Surrogate-model predictions

silicon, substitutional Au on the Si site paired with one Pt atom in place of a host Si atom at nearest-neighbour distance by surrogate HSE06 => binding energy (attraction positive) for Au_Si(-1) + Pt_Si(-1) → Au_Si–Pt_Si(-2) 1.39 eV
θ-Al2O3 [C2/m], Hf_Al-W_Al complex by estimated HSE06 => binding energy of the complex formed via Hf_Al(-1) + W_Al(-1) → Hf_Al–W_Al(-2) 0.98 eV
monoclinic ZrO2, Sn on Zr's site next to interstitial O by ML-HSE06 => energy lowering upon pairing, Sn_Zr(0) + O_i(+2) → Sn_Zr–O_i(+2) 0.13 eV
monoclinic HfO2 [P21/c], complex of tantalum on the hafnium site and a beryllium atom at an interstitial site by ML-estimated HSE06 => reaction energy gain for Ta_Hf(+1) + Be_i(+2) → Ta_Hf–Be_i(+3) -0.35 eV
wurtzite GaN [P63mc], S_N-K_i complex by surrogate HSE06 => binding energy (positive if they attract) (between neutral defects) -0.45 eV
HfSiO4 [I41/amd], Ti_Si-Zn_Hf complex by estimated HSE06 => defect-pair binding energy for Ti_Si(-1) + Zn_Hf(-2) → Ti_Si–Zn_Hf(-3) -0.41 eV
3C-SiC [F-43m], Pt-on-Si substitution as a nearest neighbour of one Co atom in an interstitial position by surrogate HSE06 => stabilization energy of the pair in Pt_Si(-2) + Co_i(+1) → Pt_Si–Co_i(-1) 1.7 eV
β-Ga2O3, Te on O's site next to Zn on Ga's site by surrogate HSE06 => association energy for Te_O(0) + Zn_Ga(-1) → Te_O–Zn_Ga(-1) 0.32 eV
wurtzite AlN, Sr on the Al sublattice in the first coordination shell of the Al interstitial by ML-predicted HSE06 => binding energy (positive if they attract) (between neutral defects) 5.12 eV
InGaZnO4 [P2/m], Al on In's site next to interstitial vanadium (V, which isn't a vacancy), an ordered alloy by surrogate HSE06 => binding energy (energy cost of separating the pair) for p-type limit, E_F = E_v 0.44 eV
2H-WSe2 [P63/mmc], nearest-neighbour pair of C on the Se sublattice and substitutional C on the Se site by ML-HSE06 => pair binding energy for a Fermi level at the valence band's top 1.04 eV
bixbyite In2O3, one Na atom in an interstitial position and Zn on the In sublattice side by side by ML-estimated HSE06 => binding energy (positive if they attract) (Fermi level at mid-gap) 0.77 eV
β-Si3N4, nearest-neighbor pair of arsenic substituting for nitrogen and substitutional arsenic on the nitrogen sublattice by ML-predicted HSE06 => charge-conserving binding energy for As_N(0) + As_N(0) → As_N–As_N(0) 0.1 eV
HfZrO4 [Pc], Fe_Hf-Te_O pair, an ordered alloy by ML-HSE06 => binding energy of the complex formed via Fe_Hf(-1) + Te_O(+2) → Fe_Hf–Te_O(+1) 1.68 eV
C [Fd-3m], P on the C site paired with Ti in place of one C atom by ML-predicted HSE06 => binding energy (positive if they attract) (P_C(+1) + Ti_C(0) → P_C–Ti_C(+1)) -1.26 eV